Machine-learning estimates for real and hypothetical materials.

Calculations on NiSn7O16 (space group C2/c) with ML-r2SCAN yield a cohesive energy Ec of 4.69 eV atom⁻¹.
Calculations on Li3Mg2ThSe6 (space group C2/m) with ML-r2SCAN yield a cohesive energy Ec of 3.97 eV atom⁻¹.
Calculations on Sc2SbN (space group R-3m) with ML-r2SCAN yield a cohesive energy Ec of 5.25 eV atom⁻¹.
Calculations on ZrIrZn11 (space group C2/m) with ML-r2SCAN yield a cohesive energy Ec of 2.43 eV atom⁻¹.
With ML-r2SCAN, we obtain for Pd15CuB8 (space group Cm) a cohesive energy Ec of 5.01 eV atom⁻¹.
Calculations on Mn2TaSe4 (space group P-1) with ML-r2SCAN yield a cohesive energy Ec of 4.34 eV atom⁻¹.
With ML-r2SCAN, we obtain for Y2Pt3Ge2 (space group C2/m) a cohesive energy Ec of 5.80 eV atom⁻¹.
With ML-r2SCAN, we obtain for CdSb2O6 (space group P312) a cohesive energy Ec of 4.10 eV atom⁻¹.
With ML-r2SCAN, we obtain for Cs2NpF6 (space group Cmcm) a cohesive energy Ec of 4.90 eV atom⁻¹.
With ML-r2SCAN, we obtain for Rb2TiGa2F9 (space group P-1) a cohesive energy Ec of 4.45 eV atom⁻¹.
Calculations on BiAuS2 (space group P3m1) with ML-r2SCAN+rVV10 yield a cohesive energy Ec of 3.27 eV atom⁻¹.
With ML-r2SCAN, we obtain for Pr2AgRh7Au2 (space group I4/mmm) a cohesive energy Ec of 4.96 eV atom⁻¹.